The numbers that follow are not calculations or measurements: all are machine-learned estimates of what the specified method would give. Some random noise has been added.

For a layer of Rh(111) on a substrate of Ti-terminated Ti3SiC2(0001) with titanium at a dose of 1.4e15 cm^-2 sandwiched between them (remark: this method has passed no lab check, and failed one on pairs that react), ML-estimated r2SCAN+rVV10 gives the work of separation as 4.3 J/m².
Going by ML-estimated r²SCAN, the interfacial work of separation for Re(0001) deposited over magnesium at 1/2 monolayer coverage on Mo2N(001) (remark: not checked against measurements) should be about 2.0 J/m².
For a layer of In(101) on a substrate of Nb-terminated Nb2AlC(0001) with 8.0 boron atoms per square nanometre sandwiched between them (remark: this method has passed no lab check, and failed one on pairs that react), the ML-estimated r2SCAN+rVV10 film-substrate work of separation (including relaxation, with the impurity remaining on the surface where it is more stable) is about 2.3 J/m².
For the work of separation after relaxation of Cu(111) deposited over 2.8 manganese atoms per square nanometre on BaO-terminated BaZrO3(001) (remark: this method failed a lab check: a work of adhesion's change between two substrates), ML-estimated r2SCAN+rVV10 yields 1.1 J/m².
The ML-estimated r2SCAN+rVV10 value of the work of separation (relaxed separated slabs minus the joined interface, per unit area, with the impurity on its preferred side) for the Re(0001)/Mo2N(001) stack with 7.8e14 magnesium atoms per square centimetre between the layers (remark: this method has passed no lab check, and failed one on pairs that react) is about 2.6 J/m².
Entry for Ni(111) bonded to ZrSiO4(101) with oxygen at 10.2 atoms per nm² in between (remark: not checked against measurements): ML-estimated r²SCAN interfacial work of separation (both surfaces relaxed, impurity retained by the one that binds it more strongly) = 0.37 J/m².
Method: ML-estimated r2SCAN+rVV10; property: relaxed adhesion energy (work per area to split the interface, minimized over which surface keeps the impurity); structure: the interface between Bi(0001) and Al-terminated V2AlC(0001) containing 1.1e15 atoms/cm² of fluorine (remark: this method has passed no lab check, and failed one on pairs that react); value: about 0.42 J/m².
Note on a layer of Nb(110) on a substrate of YB-terminated YB2(11-21) with a sheet density of 1.0e15 magnesium atoms per cm² sandwiched between them (remark: not checked against measurements): relaxed work of separation (cost per unit area of detaching the film, with the impurity on the more favourable face) with ML-estimated r²SCAN is 2.1 J/m².
Based on ML-estimated r2SCAN+rVV10, the film-substrate work of separation (including relaxation, with the impurity remaining on the surface where it is more stable) for the Ru(0001)/La2SiO5(-101) junction incorporating 4.1e14 oxygen atoms per square centimetre (remark: this method failed a lab check: a work of adhesion's change between two substrates) is estimated at about 1.3 J/m².
In the ML-estimated r2SCAN+rVV10 description of WB(110) coated with Sn(100), with phosphorus at a coverage of 3/4 ML at the boundary (remark: this method has passed no lab check, and failed one on pairs that react), the relaxed work of separation is 0.67 J/m².
Next is the Ag(001)/Ru-terminated RuSi(111) stack with 1.3e15 atoms/cm² of nitrogen between the layers (remark: not checked against measurements), where ML-estimated r²SCAN puts the work of adhesion (energy per area to part the interface into relaxed surfaces, leaving the impurity where the energy is lower) at 0.1 J/m².
